Q: What does ML-r2SCAN+rVV10 give for tetragonal Ba<sub>4</sub>Ag<sub>2</sub>Te<sub>3</sub>PdSe<sub>4</sub> in P4/mmm, #123?
A: The bulk modulus B<sub>0</sub> is 46 GPa.

Q: What does ML-PBEsol+SOC give for KP4Ru3Au2 in P-3m1?
A: The bulk resistivity at room temperature is 30 μΩ-cm.

Task: estimate the ML-r2SCAN+rVV10 result for monoclinic Ge<sub>4</sub>TeS<sub>3</sub> in Pm, #6 (for T = 300 K).
Answer: lattice thermal conductivity κ<sub>pure</sub> of isotopically pure material 2.5 W/(m·K)

Q: What does ML-r2SCAN meta-GGA give for Li2CoGa in F-43m?
A: The bulk resistivity at room temperature is 17 μΩ-cm.

Q: What does ML-r2SCAN+rVV10 with HSE06 band edges give for Al3Sc(111) on BaO(001) (rock salt structure)?
A: The Schottky barrier Φ<sub>n</sub> is 0.4 eV.

Q: What does ML-r2SCAN meta-GGA give for amorphous ZrNbH (atomic ratio Zr:Nb:H = 28:27:45, density 1.638 g/cm³) (remark: a learned potential made the glass)?
A: The total dielectric constant (electronic + ionic) is 16.

Q: What does ML-r2SCAN+rVV10 with HSE06 band edges give for Fm-3m TiC(100) on F-43m ZnS(100) (remark: this method failed a lab check)?
A: The Schottky barrier Φ<sub>n</sub> is 2.2 eV.

Task: estimate the ML-r2SCAN with HSE06 band edges result for a substitutional Sr impurity at the Na site in monoclinic Na<sub>2</sub>Sb<sub>4</sub>O<sub>11</sub> in C2/m, #12 (remark: further charges may be stable).
Answer: (1+/0) charge transition level above the VBM 3.5 eV

Q: What does ML-r2SCAN meta-GGA give for cubic MnRhPt<sub>6</sub> in Fm-3m, #225?
A: The elastic shear modulus is 93 GPa.

Q: What does ML-HSE06 hybrid DFT give for monoclinic Au<sub>2</sub>GaTe<sub>3</sub> in Cc, #9?
A: The estimated band-gap energy is 0.0 eV.

Q: What does ML-HSE06+SOC give for AlAs0.875Sb0.125/Al0.25Ga0.75As on GaAs(001) (remark: this method failed a lab check)?
A: The ΔE<sub>v</sub> (first layer relative to the second layer) is -0.1 eV.

Task: estimate the ML-r2SCAN+rVV10 result for amorphous Te–La–O (19.2 at.% Te, 17 at.% La and 63.8 at.% O) (remark: a learned potential made the glass).
Answer: ρ 5.7 g cm⁻³